ML-DFT-r2SCAN predicts that tetragonal Mn₂Al (No. 139) has a states at Fermi level of 0.576 per eV per atom.
ML-DFT-r2SCAN gives orthorhombic Fe₂Sn₃GeRh₆ (No. 45) a daylight through a 10 nm film of 21.3 %.
ML-DFT-r2SCAN predicts that rhombohedral Y₃VSn₃Rh₄ (No. 166) has a wavelength (dip in reflectance) of 534 nm.
ML-DFT-r2SCAN gives tetragonal Mn₅Fe₃As₄ (No. 111) a magnetisation of 0.049 T.